# Neural-network predictions (not simulated directly)

ML-hybrid DFT (HSE06) run on TiPdCu₂Zn (P2₁/m) finished: predicted bandgap energy = 0.0 eV
an ML model of a learned potential run on amorphous Y41Al37Si12Ta10 oxide finished: density (d) = 4.5 g/cc
ML-DFT (r2SCAN) run on amorphous As28Se64S8 (remark: a learned potential made the glass) finished: DC dielectric constant = 10
ML-DFT (r2SCAN) run on Ti₃Pt₂Zn₂Ge₄ (Immm), pair of Ge_Pt and Pt_Ge antisite defects, charge: 0 finished: E_f (close antisite pair) = 0.8 eV
an ML model of a dielectric-dependent hybrid + SOC run on β-In₀.₂₅Al₀.₇₅GaO₃/β-Ga₁.₂₅Al₀.₇₅O₃ heterostructure, coherently strained to (001)-oriented β-Al₁.₂₅Ga₀.₇₅O₃ (remark: this method failed a lab check) finished: E_c(β-Al₀.₇₅Ga₁.₂₅O₃) - E_c(β-Al₀.₇₅In₀.₂₅GaO₃) = 0.3 eV
ML-r²SCANh run on Ba₂CaGa₂As₄ (C2/m) finished: predicted bandgap energy = 0.6 eV
ML-DFT (r2SCAN) run on HfMn₅Al₇ (Imm2) finished: G-modulus = 84 GPa
ML-DFT (r2SCAN) run on Zn₄O₇ (C2/c), at 300 K finished: isotopically pure κ_ph = 6 W/(m·K)